{"compound": "Sr3BiN(110)/Ge(100) heterojunction", "method": "ML-r²SCAN+rVV10 with HSE06 band edges", "valence band step from Ge to Sr3BiN [eV]": -0.25}
{"compound": "AuAl2(111) contact to 1L-InSe", "method": "ML-r²SCAN+rVV10 with HSE06 band edges", "remark": "this method failed a lab check", "φBn [eV]": 0.19}
{"compound": "KNa2As", "space_group": "Fm-3m", "method": "ML-r²SCAN and r²SCAN+rVV10", "clamped-ion dielectric permittivity ε(∞)": 6.49}
{"compound": "corundum-structured Ga2O3(0001)–Pt3Sn(111) interface", "method": "ML-r²SCAN+rVV10 with HSE06 band edges", "φBn [eV]": 2.14}
{"compound": "amorphous Si65Ni35 oxynitride with 10% N", "method": "ML-r²SCAN+rVV10", "remark": "a learned potential made the glass", "modulus of elasticity in tension [GPa]": 83}
{"compound": "Ta2B(101) on AlN(11-20)", "method": "ML-r²SCAN+rVV10 with HSE06 band edges", "remark": "this method failed a lab check", "φBn [eV]": 2.40}
{"compound": "NaCaTaReO6(100) surface", "space_group": "F-43m", "method": "ML-r2SCAN", "surface formation energy [J/m2]": 1.35}
{"compound": "Li3AsO3Se", "space_group": "P2/m", "method": "ML-r2SCAN", "predicted electronic band gap [eV]": 3.04}
{"compound": "yttrium oxycarbonate", "space_group": "C2221", "method": "ML-r²SCAN, quasi-harmonic to first order", "average linear CTE at 300 K (r2SCAN) [×10⁻⁶ K⁻¹]": 8.0}
{"compound": "Ca3Al2Ge4SbO12F4", "space_group": "P-1", "method": "ML-r2SCAN", "conduction-band effective mass [m0]": 1.87}
{"compound": "Sr7W4O19", "space_group": "C2/m", "method": "ML-r²SCANh", "clamped-ion dielectric permittivity ε(∞)": 4.06}
{"compound": "amorphous Al0.53Si0.47O1.18N0.37", "method": "an ML model of a learned potential", "specific mass [g/cm³]": 2.75}
{"compound": "Na3Nb4O12", "space_group": "P1", "method": "ML-r2SCAN", "K0 [GPa]": 108}
{"compound": "MoP(10-10) on hexagonal CdSe(11-20)", "method": "ML-r²SCAN+rVV10 with HSE06 band edges", "remark": "this method failed a lab check", "φBn [eV]": 0.01}
{"compound": "AgTaCl6", "space_group": "C2/c", "method": "ML-HSE06 with spin-orbit coupling where it matters, over all directions", "conduction-band effective mass [m0]": 2.30}
{"compound": "amorphous Sc0.66Si0.34O1.05N0.41", "method": "ML-r2SCAN", "remark": "a learned potential made the glass", "εs": 15.6}
{"compound": "Tl2Cr2O7", "space_group": "P-1", "method": "ML-r2SCAN", "clamped-ion dielectric permittivity ε(∞)": 4.25}
{"compound": "amorphous Ge47Ta28Te25", "method": "ML-r2SCAN", "remark": "a learned potential made the glass", "εs": 21.6}
{"compound": "NaCuVO4", "space_group": "Pm", "method": "ML-r2SCAN", "shear modulus μ [GPa]": 34.3}
{"compound": "Sc2GaN(01-12) surface", "space_group": "R-3m", "method": "ML-r2SCAN", "r²SCAN adsorption energy of F [eV]": -2.64}
{"compound": "GeSi2Se6", "space_group": "Fdd2", "method": "ML-r2SCAN", "electronic contribution to the dielectric constant from r2SCAN": 5.76}
{"compound": "yttrium oxide", "space_group": "R-3c", "system": "oxygen-site chlorine", "method": "ML-r²SCAN with HSE06 band edges", "remark": "further charges may be stable", "trap level Et − Ev (+1/0) [eV]": 5.30}
{"compound": "TmAuO3", "space_group": "P21/c", "method": "ML-r²SCAN+U", "conduction-band effective mass [m0]": 2.32}
{"compound": "Pt2Ge on diamond(001)", "method": "ML-r2SCAN", "energy per unit interface area [J/m2]": 4.00}
{"compound": "face-centered cubic gold", "system": "dilute Y dopant", "method": "ML-r2SCAN", "solution energy relative to the elemental solute [eV]": -2.72}
{"compound": "HfSi3O9", "space_group": "Cc", "method": "ML-r²SCAN+U", "conduction-band effective mass [m0]": 9.6}
{"compound": "Ti3AlN(111) on Ga2AsP(100) [zincblende (110)]", "method": "ML-r²SCAN+rVV10", "remark": "this method failed a lab check", "separation work [J/m2]": 2.82}
{"compound": "KAlSiO4", "space_group": "P63", "method": "ML-r2SCAN", "electronic contribution to the dielectric constant from r2SCAN": 2.36}
{"compound": "InGaP2(100) [zincblende (110)] on TiCoSb(110)", "method": "ML-r²SCAN+rVV10", "remark": "this method failed a lab check", "separation work [J/m2]": 2.44}
{"compound": "Li3NbO4(110)/InGaAs2(100) [zincblende (110)] heterojunction", "method": "ML-r²SCAN+rVV10 with HSE06 band edges", "valence band step from InGaAs2 to Li3NbO4 [eV]": -3.31}
{"compound": "Co3Pt5", "space_group": "P4/mmm", "method": "ML-PBEsol", "intrinsic resistivity at 300 K [μΩ·cm]": 4.9}
{"compound": "amorphous TiO2-ZrO2-P2O5 (molar ratio 77.9:16.8:5.3)", "method": "ML-r²SCAN with HSE06's shift", "remark": "a learned potential made the glass; this method failed a lab check", "predicted optical gap E_opt from Tauc extrapolation [eV]": 4.10}